{"formula": "Zr3NbCr8", "sg": "P3m1", "xc": "ML-r2SCAN", "volume [Å³ per atom]": 15.1}
{"formula": "Na3CeNp2S6", "sg": "C2/m", "xc": "ML-r²SCANh", "volume [Å³ per atom]": 24.2}
{"formula": "GeSbSe4", "sg": "Imm2", "xc": "ML-r²SCAN+rVV10", "volume [Å³ per atom]": 27.2}
{"formula": "Mg5Pt4Bi", "sg": "P4/mmm", "xc": "ML-r2SCAN", "volume [Å³ per atom]": 17.9}
{"formula": "K3Ca2TaSnPo3Se5", "sg": "P63mc", "xc": "ML-r²SCAN+rVV10", "volume [Å³ per atom]": 32.3}
{"formula": "Ag2Li2Ga3", "sg": "C2/m", "xc": "ML-r2SCAN", "volume [Å³ per atom]": 16.0}
{"formula": "Sc4HfAl5", "sg": "P4/mmm", "xc": "ML-r2SCAN", "volume [Å³ per atom]": 19.2}
{"formula": "GeP2Se4", "sg": "R-3m", "xc": "ML-r²SCAN+D4", "volume [Å³ per atom]": 22.4}
{"formula": "Sr4InGe8Pt6Rh2", "sg": "P3m1", "xc": "ML-r²SCAN+rVV10", "volume [Å³ per atom]": 19.6}
{"formula": "NiV2O6", "sg": "P42/mnm", "xc": "ML-r²SCAN+U", "volume [Å³ per atom]": 9.75}
{"formula": "Sc3Te2Se", "sg": "Pmm2", "xc": "ML-r²SCAN+rVV10", "volume [Å³ per atom]": 23.8}
{"formula": "SnBi2Se", "sg": "P21/m", "xc": "ML-r²SCAN+rVV10", "volume [Å³ per atom]": 31.8}
{"formula": "Ra4Ta2O9", "sg": "P-62m", "xc": "ML-r²SCANh", "volume [Å³ per atom]": 18.3}
{"formula": "Rb4Mg3Sc3UBr23", "sg": "C2/c", "xc": "ML-r²SCAN+U", "volume [Å³ per atom]": 35.8}
{"formula": "OsCuAs", "sg": "Pmn21", "xc": "ML-r²SCAN+rVV10", "volume [Å³ per atom]": 14.5}
{"formula": "CsFe(CO3)2", "sg": "P-1", "xc": "ML-r²SCAN+U", "volume [Å³ per atom]": 13.9}